Learned estimates of DFT results for real and hypothetical materials.

Calculations on Se and Nb on each other's sites in NbSe5 in Cmcm, No. 63 (charge: 0) with ML-r2SCAN+rVV10 yield an E_f (close antisite pair) of 2.45 eV.

With ML-r2SCAN+rVV10, we obtain for Ba2CaCo6Se12 in P-1, No. 2 an estimated E_gap of 0.21 eV.

Calculations on the junction between GaP0.4375As0.5625 and In0.6875Al0.25Ga0.0625As0.9375P0.0625 (substrate: AlSb(001)) with ML-HSE06 with spin–orbit coupling (remark: this method failed a lab check) yield a conduction band step from GaAs0.5625P0.4375 to In0.6875Al0.25Ga0.0625As0.9375P0.0625 of 0.01 eV.

With ML-HSE06 with spin–orbit coupling, we obtain for the junction between Ga0.375Al0.625As and In0.25Al0.75As0.25Sb0.75 (substrate: In0.875Al0.125As(001)) (remark: this method failed a lab check) a conduction band step from Al0.625Ga0.375As to In0.25Al0.75As0.25Sb0.75 of 0.55 eV.

Calculations on the Se_Cl defect in KZn2(BO3)Cl2 in R32, No. 155 with ML-r2SCAN with HSE06 band edges (remark: further charges may be stable) yield a charge-state transition level (-1/0) referenced to the VBM of 3.10 eV.

Calculations on an Au3Sr gate electrode on a-HfO2, with 7 O/nm² at the interface with ML-r2SCAN (remark: a learned potential made the glass) yield a work of adhesion W_ad for rigid separation of 3.08 J m⁻².

With ML-r2SCAN, we obtain for TbTiTaN4 in Cmc21 a formation energy per atom of -1.64 eV per atom.

With an ML model of a dielectric-dependent hybrid with spin–orbit coupling, we obtain for K0.5Ag0.5TaO3/CaHf0.5Ti0.5O3 on KNbO3(001) (remark: this method failed a lab check) a conduction band step from K0.5Ag0.5TaO3 to CaHf0.5Ti0.5O3 of 0.88 eV.

With ML-HSE06 with spin–orbit coupling, we obtain for Hg0.6875Mg0.3125Se/CdS on GaSb(001) (remark: this method failed a lab check) a valence band step from CdS to Hg0.6875Mg0.3125Se of 0.55 eV.

Calculations on platinum in gold at 800 K with ML-r2SCAN yield a grain-boundary segregation free energy ΔG_seg of -0.06 eV.

With ML-r2SCAN with HSE06 band edges, we obtain for a TaAl3/GaAs (110) stack (remark: this method failed a lab check) a Schottky barrier Φ_n of 0.48 eV.

Calculations on amorphous W48Y28Pd13Al11 with ML-r2SCAN (remark: a learned potential made the glass; the modulus is about 15% above a fully relaxed glass's) yield a Young's modulus of 97 GPa.